(001)-oriented Ba2ScBiO6 surface (C2/m), from the bulk band edges; ML-hybrid DFT (HSE06); electron affinity 1.83 eV
(010)-oriented Tl2O3 surface (Pna2_1), from the bulk band edges; ML-hybrid DFT (HSE06); electron affinity 6.33 eV
(01-2)-oriented I12H10Cl3B2Sb surface (P-1), from the bulk band edges; ML-r2SCAN+rVV10; electron affinity 4.42 eV
(010)-oriented SeO surface (Fddd), from the bulk band edges; ML-r2SCAN+rVV10; electron affinity 3.78 eV
(10-1)-oriented CaBiInS3 surface (P2_1/m), from the bulk band edges; ML-hybrid DFT (HSE06); electron affinity 2.99 eV
(11-20)-oriented MgCdSe2 surface (R3m), from the bulk band edges; ML-r2SCAN+rVV10; electron affinity 4.32 eV
Cs4K2Sr2CaH9F3 (P63/mmc), (10-10) surface, from the bulk band edges; ML-DFT (r2SCAN); electron affinity 0.16 eV
(110)-oriented Sr8Al8O19 surface (Cm), from the bulk band edges; ML-hybrid DFT (HSE06); electron affinity 1.16 eV